Machine-learning estimates for possibly hypothetical materials (not first-principles results):

β-Ga2O3(-201) covered by Mo2C / ML-r2SCAN / interfacial energy σ 1.56 J/m²
Yb3Ge5 on Si(110) / ML-r2SCAN / interfacial energy σ 0.60 J/m²
Ge(111) covered by Ni3Sb / ML-r2SCAN / interfacial energy σ 0.25 J/m²
InGaAs2(110) covered by NiSb / ML-r2SCAN / interfacial energy σ 0.77 J/m²
InP(100) covered by Ir2P / ML-r2SCAN / interfacial energy σ 0.75 J/m²
InGaAs2(001) covered by VSi2 / ML-r2SCAN / interfacial energy σ 1.62 J/m²
SiGe(100) covered by NiAl / ML-r2SCAN / interfacial energy σ 1.18 J/m²
CdSe(10-10) covered by ScGa / ML-r2SCAN / interfacial energy σ -1.03 J/m²
In2AsP(110) covered by Hf2Pd / ML-r2SCAN / interfacial energy σ -0.04 J/m²
BAs(110) covered by V2C / ML-r2SCAN / interfacial energy σ 1.73 J/m²
VN on AlN(10-10) / ML-r2SCAN / interfacial energy σ 1.88 J/m²
Nb3Te on Si(110) / ML-r2SCAN / interfacial energy σ 0.34 J/m²
ZnSe(001) covered by LaS / ML-r2SCAN / interfacial energy σ -0.54 J/m²
InAlAs2(110) covered by Au3Cu / ML-r2SCAN / interfacial energy σ 0.52 J/m²
BP(001) covered by Ti3Rh5 / ML-r2SCAN / interfacial energy σ 1.23 J/m²
Ti4P3 on GaN(000-1) / ML-r2SCAN / interfacial energy σ 0.65 J/m²
BP(001) covered by ScCo / ML-r2SCAN / interfacial energy σ 0.51 J/m²
In2AsP(001) covered by Zr5Si3 / ML-r2SCAN / interfacial energy σ -0.27 J/m²
3C-SiC(110) covered by Pt7Cu / ML-r2SCAN / interfacial energy σ 0.08 J/m²
ZnSe(001) covered by NiSb / ML-r2SCAN / interfacial energy σ 0.98 J/m²
Ga2AsSb(001) covered by Co2B / ML-r2SCAN / interfacial energy σ 1.58 J/m²
AlGaN2(10-10) covered by TiTe / ML-r2SCAN / interfacial energy σ -0.62 J/m²
BAs(001) covered by Ta2Si / ML-r2SCAN / interfacial energy σ 1.62 J/m²
CdSe(10-10) covered by TaNi2Ga / ML-r2SCAN / interfacial energy σ 0.74 J/m²
AlN(10-10) covered by Pt3Zn / ML-r2SCAN / interfacial energy σ 1.92 J/m²
ScNi2Ga on Si(110), with segregated Sr / ML-r2SCAN / interfacial energy σ -0.08 J/m²
CdZnTe2(001) covered by Yb3Ge5 / ML-r2SCAN / interfacial energy σ -0.01 J/m²
GaP(100) covered by PtPb4 / ML-r2SCAN / interfacial energy σ 0.79 J/m²
InAs(110) covered by NbC / ML-r2SCAN / interfacial energy σ 0.91 J/m²
Ti3Sb on AlGaN2(000-1) / ML-r2SCAN / interfacial energy σ -1.07 J/m²
CdTe(001) covered by NiBi2 / ML-r2SCAN / interfacial energy σ 0.42 J/m²
InAlP2(001) covered by Ru / ML-r2SCAN / interfacial energy σ 0.74 J/m²